Estimates for ideal, clean interfaces

P63/mcm Zr5Si3(10-10) on R32 Ni3S2(10-11) was studied in ML-predicted r2SCAN+rVV10, where its work of interfacial separation equals 3.31 J m⁻².

I4/m Hf5Te4(110) on Fm-3m ThSe(100) was studied in ML-predicted r2SCAN+rVV10, where its work of interfacial separation equals 0.85 J m⁻².

Within ML-predicted r2SCAN+rVV10, the platinum (111)/indium antimonide (110) interface (remark: this method failed a lab check: work of separation) is found to have a work of interfacial separation of 2.27 J m⁻².

P63mc AlN(0001)A on Pnma TcP3(100) was studied in ML-predicted r2SCAN+rVV10, where its work of interfacial separation equals 3.57 J m⁻².

the ruthenium diboride (100)/gallium (111) interface was studied in ML-predicted r2SCAN+rVV10, where its work of interfacial separation equals 2.47 J m⁻².

Within ML-predicted r2SCAN+rVV10, the MgMoN2 (0001)/strontium peroxide (001) interface is found to have a work of interfacial separation of 2.66 J m⁻².

Within ML-predicted r2SCAN+rVV10, Cmc21 Zn2PN3(100) on F-43m BN(110) is found to have a work of interfacial separation of 0.7 J m⁻².

Within ML-predicted r2SCAN+rVV10, the polar orthorhombic hafnia-type hafnium oxide (210)–gold (001) interface (remark: this method failed a lab check: a work of adhesion's change between two substrates) is found to have a work of separation (WoS) of 0.96 J m⁻².

Within ML-predicted r2SCAN+rVV10, the tantalum hemicarbide (0001)/cesium dichloroiodide (01-12) interface (remark: this method failed a lab check: work of separation) is found to have a work of interfacial separation of 2.49 J m⁻².

the YAg (100)/indium nitride (10-10) interface was studied in ML-predicted r2SCAN+rVV10 (remark: this method failed a lab check: work of separation), where its work of interfacial separation equals 2.99 J m⁻².

the chromium dioxide (101)/indium vanadate (010) interface was studied in ML-predicted r2SCAN+rVV10 (remark: this method failed a lab check: work of separation), where its work of interfacial separation equals 1.35 J m⁻².

Within ML-predicted r2SCAN+rVV10, F-43m NbFeSb(110) on Pm-3m CsBr(110) is found to have a work of interfacial separation of 0.79 J m⁻².

P42/mnm TaO2(110) on I4/m Nb4N5(100) was studied in ML-predicted r2SCAN+rVV10, where its work of interfacial separation equals 2.51 J m⁻².

Within ML-predicted r2SCAN+rVV10, the NiMnSb (100)/aluminum antimonide (100) interface (remark: this method failed a lab check: work of separation) is found to have a work of interfacial separation of 2.14 J m⁻².

the hafnium digermanide (010)/LaPd3 (100) interface was studied in ML-predicted r2SCAN+rVV10, where its work of interfacial separation equals 3.2 J m⁻².

the lanthanum dihydride (111)/SrZn2P2 (0001) interface was studied in ML-predicted r2SCAN+rVV10 (remark: this method failed a lab check: work of separation), where its work of interfacial separation equals 1.8 J m⁻².

the hexagonal cadmium sulfide (11-20)/sodium bromide (110) interface was studied in ML-predicted r2SCAN+rVV10, where its work of interfacial separation equals 0.35 J m⁻².

the SnO2-terminated barium stannate (001)–ruthenium (0001) interface was studied in ML-predicted r2SCAN+rVV10 (remark: this method failed a lab check: a work of adhesion's change between two substrates), where its work of separation (WoS) equals 2.05 J m⁻².

Within ML-predicted r2SCAN+rVV10, the palladium (100)/beryllium (10-10) interface is found to have a work of interfacial separation of 4.74 J m⁻².

Within ML-predicted r2SCAN+rVV10, the lutetium stannate (110)/silicon carbide (110) (F-43m) interface is found to have a work of interfacial separation of 1.72 J m⁻².

the zirconium dihydride (112)/Zr9S2 (001) interface was studied in ML-predicted r2SCAN+rVV10, where its work of interfacial separation equals 2.75 J m⁻².

the potassium aurate (011)/lead(II) oxide (100) interface was studied in ML-predicted r2SCAN+rVV10, where its work of interfacial separation equals 0.35 J m⁻².

Within ML-predicted r2SCAN+rVV10, the rhenium diboride (11−20)–yttrium (0001) interface (remark: this method has passed no lab check, and failed one on pairs that react) is found to have a work of separation (WoS) of 3.95 J m⁻².

the silver indium telluride (110)/cubic gallium nitride (110) interface was studied in ML-predicted r2SCAN+rVV10, where its work of interfacial separation equals 0.94 J m⁻².

Within ML-predicted r2SCAN+rVV10, the vanadium (111)/YPt2 (111) interface is found to have a work of interfacial separation of 4.39 J m⁻².

the titanium disilicide (001) (Fddd)/iron(II,III) oxide (100) interface was studied in ML-predicted r2SCAN+rVV10, where its work of interfacial separation equals 2.31 J m⁻².

the hafnium dihydride (112)/SrMg2Bi2 (0001) interface was studied in ML-predicted r2SCAN+rVV10 (remark: this method failed a lab check: work of separation), where its work of interfacial separation equals 1.36 J m⁻².

Within ML-predicted r2SCAN+rVV10, the Zr2Se (110)/titanium disilicide (010) (Cmcm) interface is found to have a work of interfacial separation of 3.69 J m⁻².

Cr(110) on V-ended VB2(0001) (aluminium diboride structure) was studied in ML-predicted r2SCAN+rVV10 (remark: this method has passed no lab check, and failed one on pairs that react), where its work of separation (WoS) equals 5.06 J m⁻².

Within ML-predicted r2SCAN+rVV10, the chromium tetraboride (001)/titanium dioxide (110) (P4_2/mnm) interface (remark: this method failed a lab check: work of separation) is found to have a work of interfacial separation of 1.56 J m⁻².

the tantalum diboride (0001)/ilmenite-type calcium stannate (01-12) interface was studied in ML-predicted r2SCAN+rVV10 (remark: this method failed a lab check: work of separation), where its work of interfacial separation equals 2.65 J m⁻².

the KPrO2 (10-14)/ScNiBi (110) interface was studied in ML-predicted r2SCAN+rVV10, where its work of interfacial separation equals 0.75 J m⁻².